Estimated by a model fitted to DFT

| formula | functional | remark | ideal work of separation [J m⁻²] |
|---|---|---|---|
| Pnma LaGaO3(100) on F-43m ZnS(110) | surrogate r2SCAN+rVV10 | - | 1.3 |
| BeF₂(011̄1) (P3₁21) covered by IrO₂(110) (P4₂/mnm) | surrogate r2SCAN+rVV10 | this method failed a lab check: work of separation | 1.3 |